# Neural-network predictions (not calculations)

Crystal  Symmetry  Case  Theory  Remark  Result
GaAs/GaAsP (50% P) grown on GaP(001)  -  -  ML-HSE06 + spin-orbit coupling  this method failed a lab check  ΔEc (GaAs0.5P0.5 relative to GaAs) 0.1 eV
La4OF(010) surface  Ccce, #68  -  ML-r2SCAN meta-GGA  -  E_surf 0.6 J/m^2
ZnMo2O7  P21, #4  Li replacing Zn (Li_Zn)  ML-r2SCAN with HSE06 band edges  further charges may be stable  (0/-1) CTL above the VBM 1.4 eV
CaSnGe(10-13) surface  P3m1, #156  -  ML-r2SCAN meta-GGA  -  r²SCAN ΔE_ads(C) 3.6 eV
monolayer MoS2 on VN(100)  -  -  ML-r2SCAN+rVV10  -  work per unit area to rigidly separate the interface 0.7 J/m^2
Tm4Al13  Im-3m, #229  -  ML-r2SCAN meta-GGA  -  compression modulus 83 GPa
SrVO3Cl  P-4m2, #115  T = 300 K  ML-r2SCAN meta-GGA  -  monoisotopic lattice thermal conductivity 2.7 W/mK
amorphous Si86Ti14 oxide  -  -  ML-HSE06 hybrid DFT  a learned potential made the glass  estimated band gap including tail states 5.3 eV
Ir0.08Si0.18C0.65H0.09 glass (mass density 2.002 g cm⁻³)  -  -  ML-r2SCAN+rVV10  a learned potential made the glass  per-atom formation energy 0.4 eV/atom
LiZr5GaC7(212) surface  P-1, #2  -  ML-r2SCAN meta-GGA  -  E_surf 1.4 J/m^2
ZnIn2Te4 (zinc indium telluride)  I-42m, #121  (102) surface, from the bulk band edges  ML-HSE06 hybrid DFT  -  E_vac − E_VBM 5.8 eV
CaAgCu2F8  I-4  F and Ag on each other's sites, charge: 0  ML-r2SCAN meta-GGA  -  total energy change on exchanging the positions of two nearby atoms 2.6 eV
CaTiO3/NaTa0.5Sb0.5O3 grown on KNbO3(001)  -  -  an ML model of a dielectric-dependent hybrid + spin-orbit coupling  this method failed a lab check  ΔEv (CaTiO3 relative to NaTa0.5Sb0.5O3) 0.6 eV
Cs4K4IrPtO8(111) surface  C2/m, #12  from the bulk band edges  ML-r2SCAN meta-GGA  -  E_vac − E_VBM 2.0 eV
ML MoSi2N4/NbSe2 interface  -  -  ML-r2SCAN+rVV10 with HSE06 band edges  this method failed a lab check  n-type barrier height 1.9 eV
CdCo2(HVO4)(VO4)(OH)·H2O  P21/c, #14  -  ML-r2SCAN+U  -  estimated energy gap 2.7 eV